Approximate values from a learned model (not simulated directly):

Within ML-r2SCAN+rVV10, amorphous Si86Mg14 oxynitride with 59% N (remark: a learned potential made the glass) is found to have a Young modulus of 175 GPa.
Within ML-r2SCAN+rVV10, amorphous K70N19Hf7Y4 oxynitride with 22% N (remark: a learned potential made the glass) is found to have a Young modulus of 30.8 GPa.
amorphous Si61Al35B4 oxynitride with 58% N was studied in ML-r2SCAN+rVV10 (remark: a learned potential made the glass), where its Young modulus equals 186 GPa.
Within ML-r2SCAN+rVV10, amorphous Si45Ta39Hf16 oxide (remark: a learned potential made the glass) is found to have a Young modulus of 76 GPa.
a-Ti–Ta–Ba–O (15.4 at.% Ti, 13.5 at.% Ta, 3.2 at.% Ba and 67.8 at.% O) was studied in ML-r2SCAN+rVV10 (remark: a learned potential made the glass), where its Young modulus equals 94 GPa.
amorphous Si73Mg15B12 oxide was studied in ML-r2SCAN+rVV10 (remark: a learned potential made the glass), where its Young modulus equals 65 GPa.
a-GeSbTeSe (atomic ratio Ge:Sb:Te:Se = 19:30:21:30) was studied in ML-r2SCAN+rVV10 (remark: a learned potential made the glass), where its Young modulus equals 23.2 GPa.
amorphous NiZrMgP alloy (atomic ratio Ni:Zr:Mg:P = 50:20:8:22) was studied in ML-r2SCAN (remark: a learned potential made the glass; the modulus is about 15% above a fully relaxed glass's), where its Young modulus equals 125 GPa.
amorphous Zr63Se27W10 oxide was studied in ML-r2SCAN+rVV10 (remark: a learned potential made the glass), where its Young modulus equals 83 GPa.
Within ML-r2SCAN+rVV10, a-Hf–Si–Ge–O (24.7 at.% Hf, 7 at.% Si, 1.7 at.% Ge and 66.7 at.% O) (remark: a learned potential made the glass) is found to have a Young modulus of 123 GPa.
a-Ti–La–Hf–O (22.4 at.% Ti, 6.9 at.% La, 5.2 at.% Hf and 65.5 at.% O) was studied in ML-r2SCAN+rVV10 (remark: a learned potential made the glass), where its Young modulus equals 116 GPa.
Within ML-r2SCAN+rVV10, amorphous Zn42Sn34Ge24 oxide (remark: a learned potential made the glass) is found to have a Young modulus of 101 GPa.
Within ML-r2SCAN+rVV10, amorphous Si44Li45Al11 oxide (remark: a learned potential made the glass) is found to have a Young modulus of 74 GPa.
Within ML-r2SCAN, amorphous Ni77Cu23 (remark: a learned potential made the glass; the modulus is about 15% above a fully relaxed glass's) is found to have a Young modulus of 119 GPa.
Within ML-r2SCAN+rVV10, a-Al–B–Si–Y–O (24.2 at.% Al, 6.6 at.% B, 5.1 at.% Si, 3.1 at.% Y and 61 at.% O) (remark: a learned potential made the glass) is found to have a Young modulus of 115 GPa.
Within ML-r2SCAN+rVV10, a-Nb–Al–In–P–O (15.1 at.% Nb, 12.2 at.% Al, 3 at.% In, 2.6 at.% P and 67.1 at.% O) (remark: a learned potential made the glass) is found to have a Young modulus of 89 GPa.